{"formula": "orthorhombic CoNbAs2", "sg": "Pnma", "xc": "ML-r2SCAN+rVV10", "heat of formation [eV per atom]": -0.45}
{"formula": "a-Si0.46C0.54 (density 2.722 g/cm³)", "xc": "ML-r2SCAN+rVV10", "remark": "a learned potential made the glass", "modulus of elasticity in tension [GPa]": 280}
{"formula": "monoclinic Mg6SeS5", "sg": "C2/m", "case": "Al incorporated on the Mg sublattice", "xc": "ML-r2SCAN with HSE06 band edges", "remark": "further charges may be stable", "(1+/0) level relative to the valence band maximum [eV]": 3.30}
{"formula": "triclinic TaBiLaKO6", "sg": "P-1", "xc": "ML-HSE06", "heat of formation [eV per atom]": -2.52}